CrIrCl<sub>6</sub> [C222, orthorhombic] by ML-HSE06 => estimated band gap 2.61 eV
In<sub>2</sub>Nb<sub>4</sub>C<sub>3</sub> [C2/m, monoclinic], neutral V<sub>In</sub> center, In-rich limit by ML-r2SCAN => formation energy 1.38 eV
(B,Sr)O<sub>x</sub>-inserted amorphous SiO<sub>2</sub>/HfO<sub>2</sub> at a cation dose of 10.9×10¹⁴ cm⁻² (50% B, 50% Sr) by ML-r2SCAN (remark: a learned potential made the glass; this method failed a lab check; the HfO2 is largely crystalline) => threshold shift -0.783 V
SrCdH2IF [P4/nmm] by ML-r2SCAN+rVV10 (remark: without LO-TO splitting) => highest zone-center phonon 1552 cm⁻¹
Sc<sub>6</sub>Hf<sub>2</sub>Zr [Pm, monoclinic] by ML-r2SCAN => plasma frequency 2.16 eV
BaSiTeO<sub>6</sub> [P-6c2, hexagonal], neutral V<sub>Te</sub> center, Te-rich limit by ML-r2SCAN => formation energy 10.60 eV
Cs<sub>6</sub>KCe<sub>7</sub>Hg<sub>3</sub>S<sub>20</sub> [C2/m, monoclinic] by ML-r2SCAN+rVV10 => hole mass 6.8 m_e
crystalline Mo3W on amorphous ZrO2 by ML-r2SCAN (remark: a learned potential made the glass) => unrelaxed work of separation 2.74 J/m²
Sr<sub>3</sub>In<sub>2</sub>O<sub>6</sub> [Pmc2<sub>1</sub>, orthorhombic] by ML-r2SCAN, quasi-harmonic to first order => mean linear thermal expansion at 300 K by r2SCAN 11.0 10⁻⁶/K
gittinsite (CaZrSi<sub>2</sub>O<sub>7</sub>), neutral V<sub>O</sub> center, O-rich limit by ML-r2SCAN => formation energy 6.07 eV
BaSrOTe [P4/nmm] by ML-r2SCAN+rVV10 => electron effective mass 0.41 electron masses
RbNa<sub>2</sub>Ag<sub>3</sub>As<sub>2</sub> [P2<sub>1</sub>/m, monoclinic] by ML-r2SCAN+rVV10 => hole mass 0.62 m_e
BeHgGe<sub>2</sub>As<sub>4</sub> [I-4, tetragonal], Hg<sub>i</sub> diffusion, ion charge: 2, path: the easiest by ML-HSE06 on a learned potential's paths => migration barrier 0.51 eV
Al3SnC [Cmcm], (010) surface by ML-r2SCAN => work function 4.52 eV
Al<sub>0.9375</sub>Ga<sub>0.0625</sub>As<sub>0.1875</sub>Sb<sub>0.8125</sub>/GaSb heterostructure, strained to GaSb (001) by ML-HSE06 with spin–orbit coupling (remark: this method failed a lab check) => hole barrier from the first layer into the second -0.51 eV
amorphous Sc<sub>46</sub>Se<sub>32</sub>Ge<sub>22</sub> by ML-r2SCAN (remark: a learned potential made the glass) => static dielectric constant 18.9